Formula; Space group; Case; Theory; Remark; Result
orthorhombic O6 Ra1 Rb1 Ta1 Ti1; No. 36; -; ML-DFT-r2SCAN; without LO-TO splitting; highest zone-center phonon 854 cm-1
monoclinic K2 O2 S2 U1; No. 12; Va_O migration, ion charge: -2, path: the easiest; ML-r²SCAN on a learned potential's paths; -; migration barrier 0.72 eV
tetragonal Bi1 Hf2 Ir3 Sb2 Ti1; No. 119; -; ML-DFT-r2SCAN; -; electron effective mass 0.60 m_e
Ba(IO3)2; Pa-3; Mg on Ba's site; ML-DD-RSH-CAM; further charges may be stable; transition level above valence band (0/-1) 5.25 eV
β-Ga2O3/β-Al0.25In0.5Ga1.25O3 heterostructure, (001) orientation, at the in-plane lattice constant of β-Al0.5In0.25Ga1.25O3; -; -; an ML model of a dielectric-dependent hybrid with spin–orbit coupling; this method failed a lab check; electron barrier from the first layer into the second -0.14 eV
R-3m RbDyS2(10-14) on P42/nmc zinc phosphide (001); -; -; ML-r²SCAN+rVV10 with HSE06 band edges; 4f levels left out; valence offset (film less substrate) -2.33 eV
rhombohedral Au1 Bi2 Rb3 S4; No. 166; -; ML-r²SCANh; -; formation energy -0.84 eV/atom
rhombohedral Al3 Mg2 Mo1 S8; No. 166; -; ML-DFT-r2SCAN; without LO-TO splitting; highest zone-center phonon 425 cm-1
double-layer Bi2Te2S; -; -; ML-r²SCAN+rVV10; this method failed a lab check; work of separation 0.289 J/m²
rhombohedral In6 O9 Pt1 Sn2; No. 148; substitutional Nd impurity at the Pt site; ML-r²SCAN with HSE06 band edges; "further charges may be stable; 4f levels left out"; transition level above valence band (+1/0) 1.76 eV
AgZnGaTe3; Cm; (110) surface; ML-r²SCAN+rVV10; -; ionization potential 5.33 eV
Ba2Sr8Mg; P4/mmm; (112) surface; ML-DFT-r2SCAN; -; adsorption energy of Cl by r2SCAN -3.27 eV
orthorhombic ordered YMg0.5Zn0.5Cr2Se5; No. 69; -; ML-DFT-HSE06; -; electronic permittivity 8.5
monoclinic Ce1 O8 Ta2 Zn1; No. 3; -; ML-DFT-HSE06; without LO-TO splitting; highest zone-center phonon 841 cm-1
amorphous Ge-Te-Se (28 at.% Te and 4 at.% Se, balance Ge); -; -; ML-r²SCAN+rVV10; a learned potential made the glass; formation energy 0.12 eV/atom
tetragonal H2 In1 Li1; No. 141; -; ML-DFT-r2SCAN; -; predicted band gap 0.11 eV
orthorhombic Ir1 S4 Th6; No. 63; -; ML-DFT-r2SCAN; -; resistivity at 300 K 82 μΩ cm
MgS0.9375Se0.0625/gallium antimonide heterostructure, (001) orientation, at the in-plane lattice constant of GaSb; -; -; ML-HSE06 with spin–orbit coupling; this method failed a lab check; hole barrier from the first layer into the second -2.34 eV
TbBi2O4At; P4/mmm; -; ML-DFT-HSE06; -; electronic permittivity 6.31
monoclinic Al1 Hg1 Li3 Si1 Te8 Zn2; No. 3; -; ML-DFT-r2SCAN; -; mean lattice thermal conductivity with one isotope of each element at 300 K by the Boltzmann equation in r2SCAN 1.76 W/(m K)
trigonal K5 Pd7 S19 Sc5; No. 156; -; ML-DFT-PBEsol; -; formation energy -1.13 eV/atom
tetragonal Ga4 In3; No. 139; -; ML-DFT-r2SCAN; -; plasma frequency 9.30 eV
trigonal As2 Mg9 Se6; No. 162; -; ML-DFT-r2SCAN; -; formation energy -1.23 eV/atom
trigonal Mg4 O9 Ru2; No. 165; -; ML-DFT-HSE06; -; formation energy -1.96 eV/atom